Provenance: each value below was estimated by a machine-learned model emulating the named method, and none was calculated or measured. Some random noise has been added.

The short answer is that the ML-HSE06 binding energy of the added interstitial for the complex formed when the Au interstitial joins the vacancy-dopant cluster PV in Si (Fd-3m) (remark: all defects neutral) is 5.4 eV.
For the segregation energy per dopant atom of a single W interstitial at the interface between amorphous Lu0.8Nb0.2O1.7 and Ge(001) (remark: an idealized interface; a learned potential made the glass), ML-r2SCAN yields -1.73 eV.
The neutral-pair binding energy (positive when the pair is more stable than its separate neutral parts) that ML-HSE06 assigns to the 1NN complex of one In atom in place of a host Si atom with interstitial Ag in SiGe, ordered as zinc blende (the real alloy is random) is about 1.28 eV.
Q: What is the ML-HSE06 binding energy (neutral pair relative to its separate neutral parts, positive if bound) for a defect pair in SiGe, ordered as zinc blende (the real alloy is random) with the F_i defect next to a single Be atom replacing Ge? A: about 1.79 eV.
